Surrogate-model predictions

We ran ML-estimated r²SCAN+rVV10 on NbAs (001)/Pd₃Sn (100) and found that its work per unit area to separate the interface into two free surfaces is 3.82 J m-2. When RuAl (100)/ZrN (100) is calculated with ML-estimated r²SCAN+rVV10, the work per unit area to separate the interface into two free surfaces is 3.88 J m-2. When the Zr (0001)/tetragonal zirconia-type HfO₂ (001) interface is calculated with ML-estimated r²SCAN+rVV10 (remark: this method failed a lab check: a work of adhesion's change between two substrates), the reversible work per unit area to separate the interface into two free surfaces is 2.42 J m-2. We ran ML-estimated r²SCAN+rVV10 on ZrPtGe (100)/TmAu (110) and found that its work per unit area to separate the interface into two free surfaces is 2.98 J m-2. We ran ML-estimated r²SCAN+rVV10 on I41/a SrWO4(101) on P-3m1 SrMg2As2(10-11) and found that its work per unit area to separate the interface into two free surfaces is 0.63 J m-2. We ran ML-estimated r²SCAN+rVV10 on Pt₂Si (101)/TiO₂ (101) [P4₂/mnm] (remark: this method failed a lab check: work of separation) and found that its work per unit area to separate the interface into two free surfaces is 0.85 J m-2. We ran ML-estimated r²SCAN+rVV10 on TaO₂ (101)/LaGa₂ (101̄2) and found that its work per unit area to separate the interface into two free surfaces is 1.48 J m-2. When HfH₂ (112)/InGaP₂ (100) [zincblende (110)] is calculated with ML-estimated r²SCAN+rVV10 (remark: this method failed a lab check: work of separation), the work per unit area to separate the interface into two free surfaces is 1.78 J m-2. When VB₂ (101̄1)/Sr (101̄0) is calculated with ML-estimated r²SCAN+rVV10, the work per unit area to separate the interface into two free surfaces is 1.97 J m-2. When Mo₂C (111)/Cu₂GeTe₃ (010) is calculated with ML-estimated r²SCAN+rVV10, the work per unit area to separate the interface into two free surfaces is 2.22 J m-2. When Hf₅Ge₃ (101̄0)/NiSi₂ (111) is calculated with ML-estimated r²SCAN+rVV10, the work per unit area to separate the interface into two free surfaces is 3.46 J m-2. We ran ML-estimated r²SCAN+rVV10 on Al3Sc(111) on BN(110) (zinc blende structure) (remark: this method failed its lab check) and found that its reversible work per unit area to separate the interface into two free surfaces is 1.51 J m-2. When Cmc21 Ca3Ti2O7(100) on Fm-3m LiF(100) is calculated with ML-estimated r²SCAN+rVV10, the work per unit area to separate the interface into two free surfaces is 0.69 J m-2. We ran ML-estimated r²SCAN+rVV10 on TiO₂ (110) [P4₂/mnm]/KDyS₂ (0001) and found that its work per unit area to separate the interface into two free surfaces is 0.34 J m-2. We ran ML-estimated r²SCAN+rVV10 on Pd (111)/cubic ZnS (110) (remark: this method failed a lab check: work of separation) and found that its work per unit area to separate the interface into two free surfaces is 1.5 J m-2. We ran ML-estimated r²SCAN+rVV10 on MgTe (101̄0)/Li₃As (101̄0) and found that its work per unit area to separate the interface into two free surfaces is 0.68 J m-2.